Values estimated by a neural network for possibly hypothetical materials (not first-principles results)

ML-r²SCAN run on Sn₂In₂O₇ (Fd3̄m) finished: static dielectric constant = 24.1